Surrogate-model predictions

ML-HSE06 run on monoclinic HfO2, Se at a site normally held by O and a single O vacancy side by side finished: binding energy (positive if they attract) (Se_O(0) + v_O(+1) → Se_O–v_O(+1)) = 0.9 eV
ML-HSE run on 4H-SiC (space group P63mc), vanadium (V, which isn't a vacancy) on Si's site next to Zn on Si's site finished: binding energy (positive if they attract) (vanadium_Si(+1) + Zn_Si(-2) → vanadium_Si–Zn_Si(-1)) = 1.3 eV